Estimates for ideal, clean interfaces

formula; theory; work of separation [J/m²]
TaB2(0001) covered by δ-NbN(100); estimated r2SCAN+rVV10; 3.17